In place of calculations or measurements, all entries below give a machine-learned model's estimate of what the named method would yield. Some random noise has been added.

The surrogate r2SCAN value of the relaxed work of separation (impurity left on the energetically preferred surface) for CuAu(101)/tugarinovite-structured WO2(100) with Cl at 1/2 monolayer coverage between film and substrate (remark: not checked against measurements) is 0.3 J/m^2.
System: rutile-structured IrO2(110) coated with RuAl(110), with a sheet density of 5.0e14 O atoms per cm² at the boundary (remark: not checked against measurements); functional: surrogate r2SCAN; impurity-modified work of separation: 2.0 J/m^2.
[surrogate r2SCAN] The relaxed film-substrate work of separation for the Al(111)/wurtzite-structured AlN(10-10) interface after the addition of 4.9 atoms/nm² of Mn (remark: not checked against measurements) is about 1.9 J/m^2.
At the surrogate r2SCAN level, the work of adhesion (energy per area to part the interface into relaxed surfaces, leaving the impurity where the energy is lower) for Ni(111)/Hf-terminated orthorhombic perovskite-structured SrHfO3(010) with Si at a dose of 6.0e14 cm^-2 between film and substrate (remark: not checked against measurements) is 1.1 J/m^2.
Surrogate r2SCAN+rVV10 predicts the relaxed work of separation (cost per unit area of detaching the film, with the impurity on the more favourable face) for Cd(0001) on rhenium diboride-structured ReB2(10-10) with 2.8 atoms/nm² of P trapped beneath the film (remark: this method has passed no lab check, and failed one on pairs that react) to be 1.7 J/m^2.
The relaxed work of separation (cost per unit area of detaching the film, with the impurity on the more favourable face) obtained with surrogate r2SCAN for the Sb(0001)/monazite-structured LaPO4(010) interface with 5.4e14 H atoms per square centimetre (remark: not checked against measurements) is about 0.0 J/m^2.
